Within ML-r2SCAN, the a-SiO<sub>2</sub>/TaIn interface (remark: a learned potential made the glass) is found to have an unrelaxed W<sub>ad</sub> of 0.2 J m⁻².

FePt<sub>5</sub>Se<sub>2</sub> [Pbam, #55] was studied in ML-HSE06, where its predicted energy band gap equals 0.0 eV.

CaCrTe<sub>2</sub> [P4/mmm, #123] was studied in ML-r2SCAN+rVV10, where its free-carrier plasma frequency equals 2.4 eV.

CoMgPtRh<sub>6</sub> [Pmmm, #47] was studied in ML-r2SCAN, where its ΔH<sub>f</sub> equals -0.1 eV atom⁻¹.